At the ML-r2SCAN level, tetragonal DyRu2Si2 (I4/mmm) shows a resistivity at 300 K of 14.8 μΩ cm.